Within an ML model of a dielectric-dependent hybrid+SOC, the KTaO3–Sr0.5Ca0.5TiO3 heterointerface grown on SrTiO3(001) (remark: this method failed a lab check) is found to have a band offset VBM(KTaO3) − VBM(Sr0.5Ca0.5TiO3) of -0.4 eV.
the AgSbO3–Ba0.5Pb0.5TiO3 heterointerface grown on Ca0.5Pb0.5HfO3(001) was studied in an ML model of a dielectric-dependent hybrid+SOC (remark: this method failed a lab check), where its band offset VBM(AgSbO3) − VBM(Ba0.5Pb0.5TiO3) equals -0.2 eV.
the β-Al0.5In0.5GaO3–β-In0.25Ga1.75O3 heterointerface grown on β-Al0.5Ga1.5O3(−201) was studied in an ML model of a dielectric-dependent hybrid+SOC (remark: this method failed a lab check), where its band offset VBM(β-Al0.5In0.5GaO3) − VBM(β-In0.25Ga1.75O3) equals 0.3 eV.
Within an ML model of a dielectric-dependent hybrid+SOC, the LaAl0.75Sc0.25O3–PbTiO3 heterointerface grown on Ba0.5Pb0.5TiO3(001) (remark: this method failed a lab check) is found to have a band offset VBM(LaAl0.75Sc0.25O3) − VBM(PbTiO3) of -1.1 eV.
BaSn0.5Ge0.5O3/Sr0.5Pb0.5SnO3 on BaTiO3(001) was studied in an ML model of a dielectric-dependent hybrid+SOC (remark: this method failed a lab check), where its band offset VBM(BaSn0.5Ge0.5O3) − VBM(Sr0.5Pb0.5SnO3) equals -0.7 eV.
the CaSnO3–Sr0.5Pb0.5HfO3 heterointerface grown on LaScO3(001) was studied in an ML model of a dielectric-dependent hybrid+SOC (remark: this method failed a lab check), where its band offset VBM(CaSnO3) − VBM(Sr0.5Pb0.5HfO3) equals -1.5 eV.
Within an ML model of a dielectric-dependent hybrid+SOC, β-Al0.25In0.5Ga1.25O3/β-Al0.75In0.5Ga0.75O3 on β-Ga2O3(010) (remark: this method failed a lab check) is found to have a band offset VBM(β-Al0.25In0.5Ga1.25O3) − VBM(β-Al0.75In0.5Ga0.75O3) of 0.1 eV.
the PbTiO3–LaScO3 heterointerface grown on AgNbO3(001) was studied in an ML model of a dielectric-dependent hybrid+SOC (remark: this method failed a lab check), where its band offset VBM(PbTiO3) − VBM(LaScO3) equals 1.0 eV.
Within an ML model of a dielectric-dependent hybrid+SOC, the β-Al1.25In0.25Ga0.5O3–β-Al0.5Ga1.5O3 heterointerface grown on β-Al0.25Ga1.75O3(010) (remark: this method failed a lab check) is found to have a band offset VBM(β-Al1.25In0.25Ga0.5O3) − VBM(β-Al0.5Ga1.5O3) of -0.2 eV.
Within an ML model of a dielectric-dependent hybrid+SOC, the PbSnO3–Ba0.5Pb0.5TiO3 heterointerface grown on SrTiO3(001) (remark: this method failed a lab check) is found to have a band offset VBM(PbSnO3) − VBM(Ba0.5Pb0.5TiO3) of -0.4 eV.
Within an ML model of a dielectric-dependent hybrid+SOC, the Ba0.5Sr0.5TiO3–SrSnO3 heterointerface grown on PbTiO3(001) (remark: this method failed a lab check) is found to have a band offset VBM(Ba0.5Sr0.5TiO3) − VBM(SrSnO3) of 1.1 eV.
Within an ML model of a dielectric-dependent hybrid+SOC, the BaTiO3–AgTa0.5Nb0.5O3 heterointerface grown on NdGaO3(001) (remark: this method failed a lab check) is found to have a band offset VBM(BaTiO3) − VBM(AgTa0.5Nb0.5O3) of -0.5 eV.
Within an ML model of a dielectric-dependent hybrid+SOC, Ba0.5Sr0.5ZrO3/Ba0.5Ca0.5HfO3 on LaScO3(001) (remark: this method failed a lab check) is found to have a band offset VBM(Ba0.5Sr0.5ZrO3) − VBM(Ba0.5Ca0.5HfO3) of 0.0 eV.
Sr0.5Pb0.5TiO3/LaScO3 on BaTiO3(001) was studied in an ML model of a dielectric-dependent hybrid+SOC (remark: this method failed a lab check), where its band offset VBM(Sr0.5Pb0.5TiO3) − VBM(LaScO3) equals 1.0 eV.
the La0.5Bi0.5ScO3–KTa0.75Nb0.25O3 heterointerface grown on KSbO3(001) was studied in an ML model of a dielectric-dependent hybrid+SOC (remark: this method failed a lab check), where its band offset VBM(La0.5Bi0.5ScO3) − VBM(KTa0.75Nb0.25O3) equals 1.0 eV.
Within an ML model of a dielectric-dependent hybrid+SOC, CaZr0.25Sn0.75O3/K0.5Ag0.5NbO3 on K0.5Ag0.5NbO3(001) (remark: this method failed a lab check) is found to have a band offset VBM(CaZr0.25Sn0.75O3) − VBM(K0.5Ag0.5NbO3) of -1.1 eV.